1. Nb3Si(100) covered by δ-NbN(100): ML-r²SCAN+rVV10 (remark: this method failed a lab check) interface separation energy 3.03 J/m²
2. HfSi2(021) covered by hexagonal Si3N4(10-10): ML-r²SCAN+rVV10 (remark: this method failed a lab check) interface separation energy 2.37 J/m²